Estimated by a model fitted to DFT

Task: estimate the ML-r²SCAN result for In-vacancy-assisted migration of In-site W in indium(III) phosphide [F-43m] (zinc-blende, neutral).
Answer: migration barrier 2.14 eV

Task: estimate the ML-predicted HSE result for the complex formed by Sn substituting for Hf and Be substituting for Hf ($\mathrm{Sn_{Hf}}$–$\mathrm{Be_{Hf}}$) in monoclinic hafnium dioxide [P2$_1$/c].
Answer: E$_b$ for Fermi level at the host's own trapped hole's level (energy released on pairing) 0.33 eV

Q: What does ML-predicted HSE give for the complex formed by Se substituting for O and Na substituting for Ga ($\mathrm{Se_{O}}$–$\mathrm{Na_{Ga}}$) in beta-gallia?
A: The E$_b$ for $\mathrm{Na_{Ga}}^{0}$ + $\mathrm{Se_{O}}^{2+}$ -> ($\mathrm{Na_{Ga}}$-$\mathrm{Se_{O}}$)$^{2+}$ (energy released on pairing) is 3.42 eV.

Q: What does estimated HSE give for the complex formed by the Ga vacancy and In substituting for Ga ($\mathrm{V_{Ga}}$–$\mathrm{In_{Ga}}$) in wurtzite gallium(III) nitride [P6$_3$mc] (remark: shallow levels aren't counted)?
A: The double acceptor level (−/2−) below E$_c$ is 1.35 eV.